Surrogate-model predictions

[surrogate HSE06] HfO2 (space group Pca21), Ba on Hf's site next to F on O's site: binding energy for E_F pinned at the conduction band's bottom = 0.78 eV
[ML-predicted HSE06] sapphire (Al2O3), H interstitial beside Ag substituting for Al (remark: shallow levels aren't counted): thermodynamic -1/-3 level above the valence band = 6.47 eV
[estimated r2SCAN] GaAs (space group F-43m), migration of interstitial germanium, zinc-blende, charge +4: migration energy = 1.62 eV
[ML-HSE06] fluorite CeO2, As_O substitutional defect and H at an interstitial site on neighbouring sites: pair binding energy (As_O(+7) + H_i(+1) → As_O–H_i(+8)) = -0.65 eV